ML estimates for known or invented materials

Task: estimate the ML-r2SCAN result for the dilute limit of Cu doping in Nb (P63/mmc).
Answer: ΔH_sol (elemental solute reference) 0.44 eV

Task: estimate the ML-r2SCAN result for the dilute limit of Si doping in Cr (Im-3m).
Answer: ΔH_sol (elemental solute reference) -0.51 eV

Q: What does ML-r2SCAN+rVV10 give for the dilute limit of Nb doping in Sb (R-3m)?
A: The ΔH_sol (elemental solute reference) is 1.64 eV.

Q: What does ML-r2SCAN+rVV10 give for the dilute limit of Cu doping in C (P63/mmc)?
A: The ΔH_sol (elemental solute reference) is 6.87 eV.

Task: estimate the ML-r2SCAN result for the dilute limit of Rh doping in Ga (I41/amd).
Answer: ΔH_sol (elemental solute reference) -1.18 eV

Task: estimate the ML-r2SCAN result for the dilute limit of Sc doping in Al.
Answer: ΔH_sol (elemental solute reference) -1.22 eV

Q: What does ML-r2SCAN give for the dilute limit of Nb doping in hexagonal close-packed Mo?
A: The ΔH_sol (elemental solute reference) is -0.29 eV.